Surrogate-model predictions

monoclinic ZrO<sub>2</sub> [P2<sub>1</sub>/c], W–Sc defect pair (W<sub>Zr</sub>–Sc<sub>Zr</sub>) | ML-hybrid DFT (HSE06) | association energy (isolated defects minus complex) for neutral pair from neutral constituents 3.23 eV
cubic Y<sub>2</sub>O<sub>3</sub> [Ia-3], Cu–N defect pair (Cu<sub>i</sub>–N<sub>O</sub>) | surrogate hybrid DFT (HSE06) | association energy (isolated defects minus complex) for (N<sub>O</sub>-Cu<sub>i</sub>)<sup>-2</sup> formed from N<sub>O</sub><sup>-1</sup> + Cu<sub>i</sub><sup>-1</sup> 0.19 eV
o-HfO<sub>2</sub> [Pca2<sub>1</sub>], Li–F defect pair (Li<sub>i</sub>–F<sub>i</sub>) | ML-estimated hybrid DFT (HSE06) | association energy (isolated defects minus complex) for (F<sub>i</sub>-Li<sub>i</sub>)<sup>0</sup> formed from F<sub>i</sub><sup>-1</sup> + Li<sub>i</sub><sup>+1</sup> 0.55 eV
Si-I, Mn–Cr defect pair (Mn<sub>i</sub>–Cr<sub>i</sub>) | surrogate hybrid DFT (HSE06) (remark: shallow levels aren't counted) | ε(+2/+1) − E<sub>v</sub> 0.37 eV
Si<sub>2</sub>N<sub>2</sub>O [Cmc2<sub>1</sub>], Y–O defect pair (Y<sub>Si</sub>–O<sub>N</sub>) | surrogate hybrid DFT (HSE06) | association energy (isolated defects minus complex) for Fermi energy at the conduction band edge -0.4 eV
antiferrodistortive SrTiO<sub>3</sub>, S–Hf defect pair (S<sub>O</sub>–Hf<sub>Sr</sub>) | ML-estimated hybrid DFT (HSE06) | association energy (isolated defects minus complex) for (Hf<sub>Sr</sub>-S<sub>O</sub>)<sup>+1</sup> formed from Hf<sub>Sr</sub><sup>+1</sup> + S<sub>O</sub><sup>0</sup> 0.18 eV
β-Ga2O3 [C2/m], Mg on Ga's site next to interstitial Ni | ML-hybrid DFT (HSE06) (remark: shallow levels aren't counted) | ε(0/-1) − E<sub>v</sub> 3.7 eV
zinc-blende CdTe, P<sub>i</sub> diffusion, neutral | ML-hybrid DFT (HSE06) | migration barrier 0.61 eV
alpha-Al<sub>2</sub>O<sub>3</sub> [R-3c], Se–C defect pair (Se<sub>O</sub>–C<sub>Al</sub>) | surrogate hybrid DFT (HSE06) | association energy (isolated defects minus complex) for (C<sub>Al</sub>-Se<sub>O</sub>)<sup>-5</sup> formed from C<sub>Al</sub><sup>-3</sup> + Se<sub>O</sub><sup>0</sup> + 2 e⁻ 3.44 eV
alpha-SnO [P4/nmm], Al on Sn's site next to Cl on O's site | estimated hybrid DFT (HSE06) | association energy (isolated defects minus complex) for (Al<sub>Sn</sub>-Cl<sub>O</sub>)<sup>0</sup> formed from Al<sub>Sn</sub><sup>-1</sup> + Cl<sub>O</sub><sup>+1</sup> 0.55 eV
rock-salt MgO, Sn<sub>i</sub> diffusion, neutral | ML-estimated hybrid DFT (HSE06) | migration barrier 0.61 eV
Ge-I, H–H defect pair (H<sub>i</sub>–H<sub>Ge</sub>) | ML-estimated hybrid DFT (HSE06) | association energy (isolated defects minus complex) for Fermi energy at the valence band edge 1.77 eV
zinc-blende SiGe, Se–C defect pair (Se<sub>Si</sub>–C<sub>Si</sub>), long-range-ordered alloy | ML-predicted hybrid DFT (HSE06) | association energy (isolated defects minus complex) for (C<sub>Si</sub>-Se<sub>Si</sub>)<sup>0</sup> formed from C<sub>Si</sub><sup>0</sup> + Se<sub>Si</sub><sup>0</sup> 0.23 eV
garnet Y<sub>3</sub>Al<sub>5</sub>O<sub>12</sub>, Mo<sub>i</sub> diffusion, +6 charge state | surrogate DFT (r2SCAN) | migration barrier 1.96 eV
fluorite-type CaF<sub>2</sub>, diffusion of the Se<sub>F</sub>-V<sub>F</sub> complex, neutral | ML-hybrid DFT (HSE06) | migration barrier 2.09 eV
HfZrO<sub>4</sub> [Pc], Ti–Li defect pair (Ti<sub>Hf</sub>–Li<sub>Zr</sub>), long-range-ordered alloy | ML-estimated hybrid DFT (HSE06) | association energy (isolated defects minus complex) for (Li<sub>Zr</sub>-Ti<sub>Hf</sub>)<sup>+2</sup> formed from Li<sub>Zr</sub><sup>+1</sup> + Ti<sub>Hf</sub><sup>+1</sup> 0.35 eV
wurtzite GaN [P63mc], interstitial Cr next to interstitial F | ML-hybrid DFT (HSE06) (remark: shallow levels aren't counted) | E<sub>c</sub> − ε(+2/+1) 2.4 eV
2H-MoS<sub>2</sub>, Ti–Ca defect pair (Ti<sub>Mo</sub>–Ca<sub>Mo</sub>) | surrogate hybrid DFT (HSE06) (remark: shallow levels aren't counted) | ε(-2/-3) − E<sub>v</sub> 1.38 eV
cubic GaAs, Fe–N defect pair (Fe<sub>i</sub>–N<sub>As</sub>) | ML-hybrid DFT (HSE06) | association energy (isolated defects minus complex) for (N<sub>As</sub>-Fe<sub>i</sub>)<sup>0</sup> formed from N<sub>As</sub><sup>0</sup> + Fe<sub>i</sub><sup>0</sup> 0.16 eV
rhombohedral LaAlO<sub>3</sub> [R-3c], F–Ga defect pair (F<sub>i</sub>–Ga<sub>La</sub>) | ML-predicted hybrid DFT (HSE06) | association energy (isolated defects minus complex) for Fermi energy at mid-gap 0.53 eV
alpha-quartz SiO<sub>2</sub> [P3<sub>2</sub>21], Na–Sc defect pair (Na<sub>i</sub>–Sc<sub>Si</sub>) | surrogate hybrid DFT (HSE06) | association energy (isolated defects minus complex) for (Sc<sub>Si</sub>-Na<sub>i</sub>)<sup>-2</sup> formed from Sc<sub>Si</sub><sup>-1</sup> + Na<sub>i</sub><sup>-1</sup> 0.07 eV
h-BN [P63/mmc], Be on B's site next to Sc on B's site | estimated hybrid DFT (HSE06) | association energy (isolated defects minus complex) for neutral pair from neutral constituents 1.09 eV
ordered crystalline InGaZnO<sub>4</sub>, Ar<sub>i</sub> diffusion, neutral | surrogate DFT (r2SCAN) | migration barrier 1.09 eV
zinc-blende AlAs [F-43m], Ni–Mg defect pair (Ni<sub>Al</sub>–Mg<sub>Al</sub>) | surrogate hybrid DFT (HSE06) (remark: shallow levels aren't counted) | ε(-1/-2) − E<sub>v</sub> 0.98 eV